Within ML-DFT (r2SCAN), IrSn2/AlSb(001) is found to have an interfacial energy of 0.64 J/m².
a Ba4Sr(CN2)4F2(100) slab [P21/c, no. 14] (from the bulk band edges) was studied in ML-hybrid DFT (HSE06), where its ionisation energy equals 6.02 eV.